orthorhombic HfZrO₄ (hafnium zirconate) (Cmmm) / ML-r2SCAN / r2SCAN electronic dielectric constant: 4.53
Al₂O₃-Sc₂O₃-SiO₂ glass (34.7 mol% SiO₂ and 19 mol% Sc₂O₃, balance Al₂O₃) / an ML model of a learned potential / specific mass: 2.96 g/cm3
trigonal Ca₂SnPF₃ (P3̄m1) / ML-HSE06 / electronic dielectric constant: 5.71
tetragonal IrSi₂ (I4₁/acd), (101) slab / ML-r2SCAN / specific surface energy: 1.36 J/m^2
Rb2NaBiF6 (Fm-3m), (100) surface / ML-r2SCAN / specific surface energy: 0.31 J/m^2
Pm-3n Nb3Au(110) on F-43m GaP(110) / ML-r²SCAN+rVV10 (remark: this method failed a lab check) / work of separation W_sep: 3.36 J/m^2
monoclinic ZnWO₄ (zinc tungsten oxide) (P2/c), neutral vacant zinc site (Va_Zn), Zn-rich / ML-r2SCAN / formation energy E_f: 6.98 eV
Ir(100)/single-layer SnS junction / ML-r²SCAN+rVV10 with HSE06 band edges (remark: this method failed a lab check) / Schottky barrier Φ_n: 0.80 eV
Zn(0001)/rock salt-structured VN(001) / ML-r²SCAN+rVV10 (remark: this method failed a lab check) / work of separation W_sep: 1.05 J/m^2
KLaScTaO6 (Pc) / ML-LDA / electronic dielectric constant: 4.60
manganese in copper at 500 K / ML-r2SCAN / intergranular segregation free energy: -0.24 eV
Pd(111)/anti-CdI2-structured Ta₂C(0001) / ML-r²SCAN+rVV10 (remark: this method failed a lab check) / work of separation W_sep: 5.62 J/m^2
Ge₀.₇₁Si₀.₁₅Ti₀.₁₄O₂ glass / ML-r²SCAN+rVV10 (remark: a learned potential made the glass) / ΔE_form: -2.11 eV/atom
cubic SrIn₂O₄ (strontium indium oxide) (Fd3̄m), (100) slab / ML-r2SCAN / specific surface energy: 0.93 J/m^2
interface of In₀.₁₈₇₅Al₀.₇₅Ga₀.₀₆₂₅As with HgS, (001) orientation, at the in-plane lattice constant of GaAs / ML-HSE06 + SOC (remark: this method failed a lab check) / valence-band edge of In₀.₁₈₇₅Al₀.₇₅Ga₀.₀₆₂₅As above that of HgS: 0.22 eV
nitrogen in rhodium at 600 K / ML-r2SCAN / intergranular segregation free energy: -0.90 eV
orthorhombic AgGaSeS (I2₁2₁2₁) / ML-r2SCAN / shear elastic modulus: 18.1 GPa
Nb3Si on amorphous SiO2 / ML-r2SCAN (remark: a learned potential made the glass; this method failed a lab check) / effective work function: 4.04 eV
rhombohedral GaAlO₃ (R32), substitutional nitrogen on the oxygen site (N_O) / ML-r²SCAN with HSE06 band edges (remark: further charges may be stable) / charge-state transition level (0/-1) referenced to the VBM: 2.61 eV
rhombohedral Ti₂Ir₃In₂ (R3̄m) / ML-r2SCAN / ω_p: 3.36 eV
cubic Al₃VTe₄ (P4̄3m) / ML-r²SCAN+rVV10 / Tr(κ_L)/3 of the isotopically pure material at 300 K (BTE, r2SCAN functional): 8.7 W/m-K
trigonal Sc₄In₂N₃ (P3̄m1), (0001) slab / ML-r2SCAN / WF: 4.10 eV
InB3O6 (P63), (21-30) surface / ML-r2SCAN / specific surface energy: 0.71 J/m^2
Bi₂O₃-GeO₂-ZnO glass (35.1 mol% Bi₂O₃ and 17.6 mol% ZnO, balance GeO₂) / ML-r2SCAN (remark: a learned potential made the glass) / static dielectric constant: 18.6